C19H18O3 in P-1 was studied in ML-r2SCAN+rVV10 shifted to the HSE06 gap, where its refractive index in the long-wavelength limit equals 1.78.
Within ML-r2SCAN shifted to the HSE06 gap, Rb4NpTe3F14 in C2/m is found to have a refractive index in the long-wavelength limit of 1.67.
Within ML-r2SCAN+rVV10 shifted to the HSE06 gap, Cs2Sr2Te3 in C2/m is found to have a refractive index in the long-wavelength limit of 2.02.
Ga2SiTe5 in P43 was studied in ML-r2SCAN+rVV10 shifted to the HSE06 gap, where its refractive index in the long-wavelength limit equals 3.07.
Within ML-r2SCAN+U+rVV10 shifted to the HSE06 gap, Tl2CdMnCl6 in R-3 is found to have a refractive index in the long-wavelength limit of 1.96.
Within ML-r2SCAN shifted to the HSE06 gap, CaBi2F8 in Fmm2 is found to have a refractive index in the long-wavelength limit of 1.70.
Rb3TlCe2S6 in C2/m was studied in ML-r2SCAN+rVV10 shifted to the HSE06 gap, where its refractive index in the long-wavelength limit equals 2.43.
Within ML-r2SCAN shifted to the HSE06 gap, SrCuMg30O32 in P4/mmm is found to have a refractive index in the long-wavelength limit of 1.67.
Tl2Hf2O5 in P1 was studied in ML-r2SCAN shifted to the HSE06 gap, where its refractive index in the long-wavelength limit equals 2.27.
Within ML-r2SCAN+U shifted to the HSE06 gap, Mg2TiO2(CaO3) in Pbam is found to have a refractive index in the long-wavelength limit of 1.92.
Within ML-r2SCAN shifted to the HSE06 gap, SrZnAsNO4F4 in P-1 is found to have a refractive index in the long-wavelength limit of 1.590.
AlInCl3F3 in P31m was studied in ML-r2SCAN shifted to the HSE06 gap, where its refractive index in the long-wavelength limit equals 1.63.
K2ZrI4Br2 in C2/m was studied in ML-r2SCAN+rVV10 shifted to the HSE06 gap, where its refractive index in the long-wavelength limit equals 2.07.
AgFeO2 in P63/mmc was studied in ML-r2SCAN+U shifted to the HSE06 gap, where its refractive index in the long-wavelength limit equals 2.46.
Ca7Mg7W3O23 in P1 was studied in ML-r2SCAN+U shifted to the HSE06 gap, where its refractive index in the long-wavelength limit equals 1.97.
Sb2SiS5 in P-1 was studied in ML-r2SCAN+rVV10 shifted to the HSE06 gap, where its refractive index in the long-wavelength limit equals 2.70.
Within ML-r2SCAN shifted to the HSE06 gap, InGaAg2 in I-42d is found to have a refractive index in the long-wavelength limit of 4.40.
C10H8Si4O2 in P-1 was studied in ML-r2SCAN+rVV10 shifted to the HSE06 gap, where its refractive index in the long-wavelength limit equals 1.86.
Within ML-r2SCAN+U shifted to the HSE06 gap, BaMo3Al3O11 in Cmcm is found to have a refractive index in the long-wavelength limit of 2.25.
Within ML-r2SCAN shifted to the HSE06 gap, AgBiF4 in I41md is found to have a refractive index in the long-wavelength limit of 1.67.
C7H14NNaO9P2 in P-1 was studied in ML-r2SCAN+rVV10 shifted to the HSE06 gap, where its refractive index in the long-wavelength limit equals 1.65.
SrSc2O4 in C2/c was studied in ML-r2SCAN shifted to the HSE06 gap, where its refractive index in the long-wavelength limit equals 1.92.
Within ML-r2SCAN+rVV10 shifted to the HSE06 gap, Cs2TiSb2Se6 in C2/m is found to have a refractive index in the long-wavelength limit of 3.37.
Within ML-r2SCAN+rVV10 shifted to the HSE06 gap, Rb6Cr2Se7 in P1 is found to have a refractive index in the long-wavelength limit of 2.23.
Within ML-r2SCAN shifted to the HSE06 gap, PbMo2O8 in P-1 is found to have a refractive index in the long-wavelength limit of 2.24.
Within ML-r2SCAN shifted to the HSE06 gap, Cs2HfW3O12 in R-3m is found to have a refractive index in the long-wavelength limit of 2.15.
Within ML-r2SCAN+rVV10 shifted to the HSE06 gap, Te9H6Se9O4F10 in P-1 is found to have a refractive index in the long-wavelength limit of 2.46.
Na3TcH8 in I-42m was studied in ML-r2SCAN shifted to the HSE06 gap, where its refractive index in the long-wavelength limit equals 1.84.
Within ML-r2SCAN+rVV10 shifted to the HSE06 gap, Ba4CaTe5 in I4/mmm is found to have a refractive index in the long-wavelength limit of 2.34.
Pd3As4O6F6 in Cm was studied in ML-r2SCAN shifted to the HSE06 gap, where its refractive index in the long-wavelength limit equals 1.89.
Within ML-r2SCAN+U shifted to the HSE06 gap, SrBeNi(PO4)2 in P-1 is found to have a refractive index in the long-wavelength limit of 1.67.
MnTa2O6 in P1 was studied in ML-r2SCAN shifted to the HSE06 gap, where its refractive index in the long-wavelength limit equals 2.14.